Estimated by a model fitted to DFT

| compound | system | method | remark | result |
|---|---|---|---|---|
| 4H-SiC | Bi substituting for C paired with the Fe_i defect at nearest-neighbour distance | ML-predicted HSE06 | shallow levels aren't counted | transition level below conduction band (0/-1) 0.5 eV |
| monoclinic HfO2 | Re at a site normally held by Hf in the first coordination shell of In substituting for Hf | ML-predicted HSE06 | shallow levels aren't counted | transition level for +2/+1 relative to the VBM 2.12 eV |